formula, space group, functional, result
CaLa2Se4 (calcium lanthanum selenide), "Pnma, No. 62", ML-r²SCAN, r2SCAN-calculated ε_inf 6.4
dirubidium peroxide (Rb2O2), "P-62m, No. 189", ML-r²SCAN0, optical dielectric constant 2.4
Hg2Be3Se5 (mercury beryllium selenide), "Imm2, No. 44", ML-r²SCANh, optical dielectric constant 6.9
Sn7TiO16 (tin titanium oxide), "P-1, No. 2", ML-HSE06, optical dielectric constant 4.1
SnAs2 (tin arsenide), "Pna2_1, No. 33", ML-r²SCANh, optical dielectric constant 12
HoCd2NbO6 (holmium cadmium niobium oxide), "P2_1, No. 4", "ML-PBEsol+U, on the structure from r²SCAN", optical dielectric constant 5.2
SrAgCuSiSe4, "I-4, No. 82", ML-r²SCAN, r2SCAN-calculated ε_inf 7.1
BaAcCuTe2Sb, "P2_1, No. 4", ML-HSE06, optical dielectric constant 9